Estimated by a model fitted to DFT

Crystal & Symmetry & Case & Functional & Result \\
\hline
baddeleyite (ZrO2) & - & P(Zr)–N(i) & ML-predicted HSE06 hybrid DFT & binding energy (positive if they attract) (P_Zr(-1) + N_i(-2) → P_Zr–N_i(-3)) 0.72 eV \\
monoclinic HfO2 & P21/c & Al on Hf's site next to a vacancy of Hf & surrogate HSE06 hybrid DFT & binding energy (positive if they attract) (Al_Hf(-1) + v_Hf(0) → Al_Hf–v_Hf(-1)) 0.77 eV \\
zinc-blende GaAs & F-43m & Mo on Ga's site next to interstitial vanadium (V, which isn't a vacancy) & surrogate HSE06 hybrid DFT & binding energy (positive if they attract) (Fermi level at the valence band's top) -0.46 eV \\
4H-SiC & #186 & vacancy-mediated gold diffusion on the silicon sublattice, -1 charge state & surrogate HSE06 hybrid DFT & migration barrier 4.51 eV \\
wurtzite AlN & P63mc & Sn on Al's site next to W on Al's site & ML-predicted HSE06 hybrid DFT & binding energy (positive if they attract) (Sn_Al(-1) + W_Al(0) → Sn_Al–W_Al(-1)) 0.9 eV \\
Si & - & B(Si)–S(Si) & ML-HSE06 hybrid DFT & binding energy (positive if they attract) (Fermi level at the conduction band's bottom) 0.26 eV \\
ZnO & - & V(O)–Ni(i) & surrogate HSE06 hybrid DFT & binding energy (positive if they attract) (v_O(+2) + Ni_i(+1) → v_O–Ni_i(+3)) -0.84 eV \\
anatase (TiO2) & - & V(Ti)–V(Ti) & estimated HSE06 hybrid DFT & binding energy (positive if they attract) (between neutral defects) 0.9 eV \\
GaN & - & Cu(Ga)–Li(Ga) & ML-predicted HSE06 hybrid DFT & binding energy (positive if they attract) (Cu_Ga(-2) + Li_Ga(-2) → Cu_Ga–Li_Ga(-4)) -1.83 eV \\
monoclinic Ga2O3 & - & Cl(O)–Lu(Ga) & ML-HSE06 hybrid DFT & binding energy (positive if they attract) (Fermi level at the host's own trapped hole's level) -0.18 eV \\
Al2O3 & R-3c & Mn migration by the interstitial mechanism, corundum, charge 0 & ML-estimated r2SCAN meta-GGA & migration barrier 2.34 eV \\